| formula | symmetry | case | method | remark | result |
|---|---|---|---|---|---|
| P-421c Pd4Se(001) on Pm-3m SrTiO3(110) | - | - | ML-r2SCAN+rVV10 with HSE06 band edges | this method failed a lab check | electron barrier 0.48 eV |
| orthorhombic potassium yttrium carbonate | Cmce, No. 64 | temperature: 300 | ML-r2SCAN | - | mean lattice thermal conductivity with one isotope of each element at 300 K by the Boltzmann equation in r2SCAN 1.43 W/(m K) |
| tetragonal intermetallic SrMgAgSn2 | I-4m2, No. 119 | - | ML-r2SCAN+rVV10 | - | estimated band gap 0.00 eV |
| trigonal bismuth magnesium iodide BiMg3I3 | P31m, No. 157 | - | ML-r2SCAN+rVV10 | - | mean electron mass 0.28 electron masses |
| triclinic Bi2Lu2O9PbRu | P-1, No. 2 | - | ML-r2SCAN | - | mean electron mass 3.4 electron masses |
| hexagonal cesium vanadium selenide Cs4V7Se14 | P-6, No. 174 | - | ML-r2SCAN | - | energy of formation -1.12 eV per atom |
| orthorhombic Cu3S13Sb3Sr3Th2 | Pmn21, No. 31 | - | ML-r2SCAN+rVV10 | - | energy of formation -1.37 eV per atom |
| cubic Cs3SbSe3 | P213, No. 198 | - | ML-HSE06 | - | electronic permittivity 3.84 |
| SrGd2O4(001) [Pnma]/tin dioxide (100) [P42/mnm] heterojunction, coincidence cell 3 | - | - | ML-r2SCAN+rVV10 with HSE06 band edges | 4f levels left out | valence offset (film less substrate) 1.37 eV |
| melt-quenched amorphous P31Se58Te11 | - | - | ML-r2SCAN+rVV10 | a learned potential made the glass | density 4.00 g/cm³ |
| tetragonal intermetallic V4MoRu | P4/mmm, No. 123 | - | ML-r2SCAN | - | plasma frequency 5.54 eV |
| SrB2Te4 | R-3 | (01-15) surface, from the bulk band edges | ML-r2SCAN | - | ionization potential 5.61 eV |